Surrogate-model predictions

ML-r²SCAN+rVV10 predicts that a film of YGe(001) [Cmcm] on TaN(11-20) [P-6m2] has an interfacial work of separation of 2.67 J/m^2. ML-r²SCAN+rVV10 predicts that a film of ScSb(100) [Fm-3m] on Bi₂OS₂(001) [P4/nmm] (remark: this method failed a lab check: work of separation) has an interfacial work of separation of 0.88 J/m^2. ML-r²SCAN+rVV10 predicts that Cmc21 SrBi2Ta2O9(100) on R-3m RbLaO2(10-14) has an interfacial work of separation of 1.24 J/m^2. ML-r²SCAN+rVV10 predicts that bixbyite-type In₂O₃(110) covered by CuZn(110) (remark: this method failed a lab check: a work of adhesion's change between two substrates) has an interfacial work of separation of 1.57 J/m^2. ML-r²SCAN+rVV10 predicts that Im-3m V(100) on Fm-3m LaMg3(100) has an interfacial work of separation of 2.18 J/m^2. ML-r²SCAN+rVV10 gives a film of ScPt₃(111) [Pm-3m] on GaSe(0001) [P-6m2] (remark: this method failed a lab check: work of separation) an interfacial work of separation of 0.96 J/m^2. ML-r²SCAN+rVV10 gives a film of Mo₂N(001) [I4₁/amd] on ZrNi₃(10-10) [P6₃/mmc] an interfacial work of separation of 3.8 J/m^2. ML-r²SCAN+rVV10 predicts that a film of ZrW₂(111) [Fd-3m] on PdCoO₂(01-12) [R-3m] has an interfacial work of separation of 3.97 J/m^2.